- ZrRuSn in F4̄3m, Sn/Zr site exchange, charge: 0: ML-DFT-r2SCAN site-exchange energy for two neighboring atoms 1.06 eV
- CoTiO3 in R-3: ML-r²SCAN0 ε(0) 18.8
- TlPO4 in I41/amd, N on O's site: ML-DD-RSH-CAM (remark: further charges may be stable) (0/-) level relative to the valence band maximum 3.23 eV
- Nb₂PdTe₅ in C2/m: ML-DFT-r2SCAN room-temperature resistivity 145 μΩ-cm
- Pr₂GeO₅ in Pnma: ML-DFT-r2SCAN ε(0) 15.1
- Ca₅Y₂Zr₂S₇O₅ in Cc: ML-DFT-r2SCAN predicted band gap 2.59 eV
- Ti(0001) in contact with ilmenite-type MgTiO₃(0001): ML-r²SCAN+rVV10 (remark: this method failed a lab check) interfacial work of separation 2.79 J m-2
- LaCuOS(001) (P4/nmm) contacted by HfMo₂(100) (Fd3̄m): ML-r²SCAN+rVV10 with HSE06 band edges (remark: this method failed a lab check) barrier height ΦBn 1.43 eV
- amorphous Si48Ge17Te35: ML-r²SCAN+rVV10 (remark: a learned potential made the glass) gravimetric density 4.21 g cm⁻³
- crystalline Zr3Nb on amorphous Al2O3: ML-DFT-r2SCAN (remark: a learned potential made the glass) unrelaxed W_sep 3.98 J m-2
- (001)-oriented KAgS surface in P4₂/nmc: ML-DFT-r2SCAN VBM depth below vacuum 2.74 eV
- titanium containing dissolved tantalum at 650 kelvin: ML-DFT-r2SCAN GB segregation free energy -0.21 eV